Task: estimate the ML-r²SCAN+rVV10 with HSE06 band edges result for an IrTe2 contact to monolayer WSSe (S side down) (remark: this method failed a lab check).
Answer: electron barrier 0.8 eV

Task: estimate the ML-r²SCAN result for a largely disordered TcIr/a-Al2O3 stack (remark: a learned potential made the glass; this method failed a lab check).
Answer: effective work function 4.8 eV